- 4H-SiC(000-1)/Mo3Si interface: ML-r²SCAN interfacial energy 2.2 J m-2
- β-(AlxGa1−x)2O3 (x = 0.625)/β-(AlxGa1−x)2O3 (x = 0.25) heterojunction, (010) orientation, at the in-plane lattice constant of β-Al0.75Ga1.25O3: an ML model of a dielectric-dependent hybrid+SOC (remark: this method failed a lab check) VBO (first layer relative to the second layer) -0.1 eV
- AlxGa1−xAs (x = 0.1875)/InxAl1−xP (x = 0.625) heterojunction, (001) orientation, at the in-plane lattice constant of CdS0.375Se0.625: ML-HSE06+SOC (remark: this method failed a lab check) VBO (first layer relative to the second layer) 0.6 eV
- AlxGa1−xAs (x = 0.25)/GaP heterojunction, (001) orientation, at the in-plane lattice constant of GaAs: ML-HSE06+SOC (remark: this method failed a lab check) VBO (first layer relative to the second layer) 0.1 eV
- AlBa3Sb3(010) slab [Cmce, no. 64]: ML-r²SCAN+rVV10 E_vac − E_VBM 3.1 eV
- HoNbS4 [C2/c], (110) surface, from the bulk band edges: ML-r²SCAN (remark: 4f levels left out) E_vac − E_VBM 6.0 eV
- AlxGa1−xAs (x = 0.125)/Si1−xGex (x = 0.71875) heterojunction, (001) orientation, at the in-plane lattice constant of ZnS0.75Te0.25: ML-HSE06+SOC (remark: this method failed a lab check) CBO (second layer relative to the first layer) -0.1 eV
- OsTl6O12 [R-3, no. 148]: ML-HSE predicted Eg 0.0 eV
- Hf [P63/mmc, no. 194], isolated Ti solute atom: ML-r²SCAN ΔH_sol (elemental solute reference) 0.2 eV
- SnGa2Te [I-42d, no. 122]: ML-r²SCAN high-frequency dielectric constant ε∞ (r2SCAN) 17
- ZrSc4N5 [I4/mmm, no. 139]: ML-r²SCAN ρ(300 K) 18 μΩ-cm
- Rh4GaAlSc2O12 [Cm, no. 8]: ML-r²SCAN, averaged at 300 K, over all directions direction-averaged hole mass 4 m_0
- CuCo2O4 [Imma]: ML-HSE predicted Eg 2.3 eV
- In0.75Al0.25P/In0.75Ga0.25As0.3125P0.6875 on InP(001): ML-HSE06+SOC (remark: this method failed a lab check) CBO (second layer relative to the first layer) -0.4 eV
- amorphous La54Al29Si10Ti7 oxide: an ML model of a learned potential density ρ 4.9 g/cc
- CaCu2In3 [Cmcm], (010) surface: ML-r²SCAN work function Φ 3.9 eV
- crystalline Nb3TaN4 electrode on SiO2: ML-r²SCAN (remark: a learned potential made the glass; this method failed a lab check) effective work function 4.7 eV
- Si-terminated W5Si3(110) with an In(101) overlayer: ML-r²SCAN+rVV10 (remark: this method failed a lab check) interfacial work of separation 1.5 J m-2
- Sn5TeS4(10-14) slab [R-3m, no. 166]: ML-r²SCAN+rVV10 surface formation energy 0.3 J m-2
- Nb2PbO6 [R3, no. 146]: ML-r²SCAN (remark: without LO-TO splitting) maximum zone-center phonon frequency (no LO-TO splitting) 902 cm-1
- HfSi(210) with a RuAl(110) overlayer: ML-r²SCAN+rVV10 (remark: this method failed a lab check) interfacial work of separation 3.8 J m-2
- W2ZrHf2C5 [R-3m, no. 166]: ML-r²SCAN formation energy from the elements -0.6 eV per atom
- NaMg5Al4Si2Pd2 [P42/mnm, no. 136]: ML-r²SCAN G 40 GPa
- Cu4Ni4La3 [Immm, no. 71], neutral V_Cu, under copper-rich conditions: ML-r²SCAN E_form 0.5 eV